{"formula": "Sr₄Mg₃Rh₂", "sg": "C2/m, no. 12", "xc": "ML-DFT-r2SCAN", "spectral reflectance R(λ) at 450 nm [%]": 48.6}